Machine-learning estimates.

At the ML-r²SCAN+U and HSE06 level, La2ScCrS6 [P21/c] shows a high-frequency dielectric constant of 7.39.